Estimated by a model fitted to DFT

{"compound": "A-type La2O3", "system": "As_O-K_La", "method": "estimated HSE06", "remark": "shallow levels aren't counted", "(3−/2−) level relative to the valence band maximum [eV]": 3.12}
{"compound": "HfO2", "space_group": "Pca21", "system": "Sc on Hf's site next to Se on O's site", "method": "ML-predicted HSE06", "remark": "shallow levels aren't counted", "(1−/1+) level relative to the valence band maximum [eV]": 2.08}
{"compound": "alpha-Al2O3", "space_group": "R-3c", "system": "Be on Al's site next to Lu on Al's site", "method": "ML-estimated HSE06", "remark": "shallow levels aren't counted", "(1+/2+) level relative to the valence band maximum [eV]": 0.3}
{"compound": "beta-Si3N4", "space_group": "P63/m", "system": "Al on Si's site next to Ga on Si's site", "method": "estimated HSE06", "remark": "shallow levels aren't counted", "(2−/1−) level relative to the valence band maximum [eV]": 1.53}
{"compound": "wurtzite GaN", "space_group": "P63mc", "system": "Hf on Ga's site next to interstitial N", "method": "ML-HSE06", "remark": "shallow levels aren't counted", "(1+/2+) level relative to the valence band maximum [eV]": 0.93}
{"compound": "α-quartz GeO2", "space_group": "P3121", "system": "Ag on Ge's site next to interstitial Co", "method": "ML-predicted HSE06", "remark": "shallow levels aren't counted", "(1−/0) level relative to the valence band maximum [eV]": 3.17}
{"compound": "ZrHfO4", "space_group": "Pc", "system": "Fe_Hf-Hf_Zr, compositionally ordered alloy", "method": "estimated HSE06", "remark": "shallow levels aren't counted", "(4−/3−) level relative to the valence band maximum [eV]": 5.49}
{"compound": "InP", "system": "Ga_P-V_P", "method": "ML-predicted HSE06", "remark": "shallow levels aren't counted", "(1−/0) level relative to the valence band maximum [eV]": 0.91}